Approximate values from a learned model for materials that may not exist (not simulated directly).

We ran ML-r²SCAN+rVV10 with HSE06 band edges on the Pd2Si(10-10)/Pb2ZrTiO6(110) [perovskite (100)] interface (remark: this method failed a lab check) and found that its Φ_Bp is 2.49 eV.
We ran ML-r²SCAN+rVV10 with HSE06 band edges on the Ti3O(0001)/t-HfO2(101) interface (remark: this method failed a lab check) and found that its Φ_Bp is 4.79 eV.
We ran ML-r²SCAN+rVV10 with HSE06 band edges on the IrSi(101)/Cu2CdSnTe4(001) interface (remark: this method failed a lab check) and found that its Φ_Bp is 0.37 eV.
When P63/mmc Pm(0001) on Pnma SrSnO3(001) is calculated with ML-r²SCAN+rVV10 with HSE06 band edges (remark: this method failed a lab check; 4f levels left out), the Φ_Bp is 3.95 eV.
When the Pt(110)/RuAs2(010) interface is calculated with ML-r²SCAN+rVV10 with HSE06 band edges (remark: this method failed a lab check), the Φ_Bp is 0.89 eV.
When Pnma PdSi(111) on Fm-3m Li3Sb(100), fit 3 is calculated with ML-r²SCAN+rVV10 with HSE06 band edges (remark: this method failed a lab check), the Φ_Bp is 0.20 eV.
We ran ML-r²SCAN+rVV10 with HSE06 band edges on the Co2Si(100)/cubic LaAlO3(110) interface (remark: this method failed a lab check) and found that its Φ_Bp is 3.62 eV.
We ran ML-r²SCAN+rVV10 with HSE06 band edges on the IrGe(011)/ZnSiO3(100) interface (remark: this method failed a lab check) and found that its Φ_Bp is 3.42 eV.
We ran ML-r²SCAN+rVV10 with HSE06 band edges on the MnIr(110)/CdSiAs2(110) interface (remark: this method failed a lab check) and found that its Φ_Bp is 0.82 eV.
We ran ML-r²SCAN+rVV10 with HSE06 band edges on the ZrTe2(0001)/CaZrO3(010) interface (remark: this method failed a lab check) and found that its Φ_Bp is 1.77 eV.
When the PdGe(011)/trigonal Si3N4(10-10) interface is calculated with ML-r²SCAN+rVV10 with HSE06 band edges (remark: this method failed a lab check), the Φ_Bp is 1.94 eV.
We ran ML-r²SCAN+rVV10 with HSE06 band edges on the Zr3O(10-11)/AgAlTe2(110) interface, lattice match 3 (remark: this method failed a lab check) and found that its Φ_Bp is 1.17 eV.
When I4/mmm MoSi2(110) on P4mm BaTiO3(100) is calculated with ML-r²SCAN+rVV10 with HSE06 band edges (remark: this method failed a lab check), the Φ_Bp is 2.96 eV.
When the La2BiO2(101)/Bi2O2Se(101) interface is calculated with ML-r²SCAN+rVV10 with HSE06 band edges (remark: this method failed a lab check), the Φ_Bp is 1.55 eV.
We ran ML-r²SCAN+rVV10 with HSE06 band edges on the MgPd(111)/Ag2SO4(001) interface (remark: this method failed a lab check) and found that its Φ_Bp is 2.27 eV.
We ran ML-r²SCAN+rVV10 with HSE06 band edges on the Ir(111)/Mg2PI(0001) [R-3m] interface, lattice match 2 (remark: this method failed a lab check) and found that its Φ_Bp is 1.30 eV.